Estimates, from a fitted model

# ML-estimated direct bandgap [electron volts]; ML-estimated bulk modulus [GPa]; ML-estimated elastic modulus [GPa]; ML-estimated thermal conductivity [W/(m K)]; ML-estimated heat of formation [eV/atom]
silver selenide AgSe 0.9 40.8 29.9 2.35 -0.10
BaZrN₁.₈Ge₀.₂ 1.4 102 130 2.27 -1.43
AsAuSe4 1.3 19.2 28.5 1.46 -0.07
N2PdC1.98O0.02 3.6 19.0 22.4 4.44 0.34
zinc aluminum bismuth oxide ZnAl₁.₅Bi₀.₅O₄ 4.6 123 142 2.75 -2.58
Al0.05Ga1.95O3 [C2/m] 5.1 185 221 11.6 -2.30
Mo0.99Re0.01Se2 1.4 45.7 81 29.2 -0.79
strontium calcium arsenide SrCa₂As₂ 2.4 38.0 58 3.42 -1.33
lutetium copper selenide Lu₂CuSe₄ 1.0 67 63 1.61 -1.51
B1 Fe1 S3 Se1 Tl2 1.4 31.0 31.6 0.83 -0.48
Ag2 Se8 Si2 Sr3 2.5 46.2 53 0.54 -1.23
Li2 Mn2 O12 P1 V1 2.2 44.0 62 2.39 -1.96
magnesium hafnium nitride MgHfN₂ 2.8 193 362 11.4 -1.69
Ca1 Hg1 S4 Si1 3.3 46.7 54 0.85 -1.12
Br4 N1 Re1 [I4] 1.8 12.3 19.1 1.29 -0.26
tin indium sulfide Sn₀.₈In₀.₂S 1.5 35.8 47.5 0.84 -0.52
cadmium tin sulfide CdSn₃S₄ 1.5 38.0 46.4 0.75 -0.53
yttrium bismuth oxide Y₁.₀₁Bi₀.₉₉O₃ 3.6 77 109 1.89 -2.55
TaAg3O4 2.2 93 48.0 1.33 -1.40
gallium manganese selenide Ga₂Mn₂Se₅ 1.4 42.6 51 2.94 -0.78
Fe-Al compound FeAl₂ 0.8 134 213 9.2 -0.30
Cu0.68Ga0.64Si0.007Ge0.343S2 [I-42d] 2.5 68 82 1.98 -0.66
As7 Ba13 K1 S7 1.5 36.6 49.0 0.86 -1.72
Eu3Ag1.8P0.2Sn2Se8 1.8 42.1 45.9 0.65 -1.12